# Approximate values from a learned model for known or invented materials (not calculations)

| Crystal | Symmetry | Method | Predicted band gap Eg [eV] |
|---|---|---|---|
| GaH31C27N2O4 | #4 | ML-r2SCAN+rVV10 | 3.3 |
| TiPB | #164 | ML-r2SCAN | 0.0 |